Estimates, from a fitted model

Columns: ML-estimated band gap energy [eV]; ML-estimated volume per atom [Å³]; ML-estimated shear modulus [GPa]
Sc0.6Yb0.4MgGaO4 4.1 11.4 71
K0.08Cs0.92HoCdTe3 (#63) 1.8 37 12.0
GaAs0.8Sb0.2 1.0 24 42.8
CsAsPbS4 2.0 29 8.7
Ca2N3Ta 2.7 15.4 55
Cs2Se12SrTb4 1.5 30 18.2
Cu1.68Ni0.32O 2.4 12.3 14.1
Ca3Al1.6Fe0.4Si3O12 4.1 10.9 90